## Re(10$\bar{1}$1) (P6$_{3}$/mmc)/BaWO$_{4}$(001) (I4$_{1}$/a)
ML-r2SCAN+rVV10 with HSE06 band edges results
remark: this method failed a lab check
E$_{c}$ − E$_{F}$ at the interface: 1.62 eV

## amorphous 29.7Al$_{2}$O$_{3}$-26.6Y$_{2}$O$_{3}$-21.9SiO$_{2}$-21.9TiO$_{2}$ (mol%)
ML-r2SCAN with HSE06's shift results
remark: a learned potential made the glass; this method failed a lab check
estimated E$_{Tauc}$: 4.56 eV